# Surrogate-model predictions for possibly hypothetical materials

Calculations on the (010) surface of BeAg2SiTe4 (I222) with ML-RPBE yield a RPBE-calculated nitrogen adsorption energy ΔE_N* of 1.27 eV.